Surrogate-model predictions for real and hypothetical materials (not first-principles results)

compound; symmetry; system; theory; E_m [eV]
CuTaWO7; P21/c; Cu migration by the vacancy mechanism, charge: 2, path: the easiest; ML-r²SCAN on a learned potential's paths; 1.9
ScN; F-43m; nitrogen vacancy diffusion, ion charge: -3, path: the easiest; ML-HSE06 on a learned potential's paths; 2.1
Zn4TeS3; P-43m; zinc vacancy diffusion, ion charge: 2, path: the easiest; ML-HSE06 on a learned potential's paths; 1.0
CaMnTeO6; P312; Te migration by the vacancy mechanism, charge: 2, path: the easiest; ML-r²SCAN+U on a learned potential's paths; 2.6
MgGe2O5; P-1; magnesium vacancy diffusion, ion charge: 2, path: the easiest; ML-r²SCAN on a learned potential's paths; 2.7
TiSrO3; Pm-3m; strontium interstitial migration, ion charge: 2, path: the easiest; ML-r²SCAN on a learned potential's paths; 1.2
MoLa2O6; P2_12_12_1; lanthanum interstitial migration, ion charge: 3, path: the easiest; ML-r²SCAN on a learned potential's paths; 0.9
Hg2Ga2InAl4Ta15; R3m; tantalum vacancy diffusion, path: the easiest; ML-r²SCAN on a learned potential's paths; 1.5
Cu2Sc2SrBaO6; I-4; copper vacancy diffusion, ion charge: 1, path: the easiest; ML-r²SCAN on a learned potential's paths; 1.3
Si6O; P-31c; oxygen interstitial migration, path: the easiest; ML-r²SCAN on a learned potential's paths; 1.0
ScB2; R-3m; boron interstitial migration, path: the easiest; ML-r²SCAN on a learned potential's paths; 0.7
InY4N5; P3m1; nitrogen vacancy diffusion, path: the easiest; ML-r²SCAN on a learned potential's paths; 1.6
MgSe; P6_3mc; magnesium vacancy diffusion, ion charge: 2, path: the easiest; ML-r²SCAN+rVV10 on a learned potential's paths; 0.7
Ca3SbS2; P-3m1; S migration by the interstitial mechanism, path: the easiest; ML-r²SCAN on a learned potential's paths; 0.5
CdTe; F-43m; cadmium vacancy diffusion, ion charge: 2, path: the easiest; ML-r²SCAN+rVV10 on a learned potential's paths; 0.9
Sn7PdO16; Immm; oxygen vacancy diffusion, ion charge: -2, path: the easiest; ML-HSE06 on a learned potential's paths; 1.3